Neural-network predictions for possibly hypothetical materials (not first-principles results).

KYB4S4 (space group R-3m), (01-12) surface by ML-r2SCAN -> ionization potential 4.55 eV
Pd3Sn–ZnO (10-10) interface by ML-r2SCAN -> interface energy 1.29 J/m²
LaAl15Ir5Pd3 (space group Cmmm) by ML-r2SCAN -> plasma frequency 3.98 eV
BiAl2Se4 (space group P4/nnc), F on Se's site by ML-r2SCAN+rVV10 with HSE06 band edges (remark: further charges may be stable) -> transition level above valence band (0/-1) 2.18 eV
BaIn2Ge (space group Cmcm) by ML-r2SCAN -> plasma frequency 3.29 eV
monoclinic niobium pentoxide (space group C2/c, #15), Cl_O defect by ML-DD-RSH-CAM (remark: further charges may be stable) -> transition level above valence band (+1/0) 4.06 eV
cubic TiGeRh2 (space group Fm-3m, #225) by ML-r2SCAN -> plasma frequency 3.50 eV
tetragonal Ni3AuZn2 (space group P4/mmm, #123) by ML-r2SCAN -> plasma frequency 5.45 eV
rhombohedral GdMgCo3Ni (space group R3m, #160) by ML-r2SCAN -> plasma frequency 3.19 eV
Cu with N in solid solution (750 K) by ML-r2SCAN -> free energy of segregation to grain boundaries -0.58 eV
tetragonal LaAlSi (space group I4_1md, #109), V_Al⁰ defect, Al-rich conditions by ML-r2SCAN -> formation energy 1.03 eV
monoclinic SrCaV3As3O14 (space group Cm, #8) by ML-r2SCAN+U -> estimated band gap 2.04 eV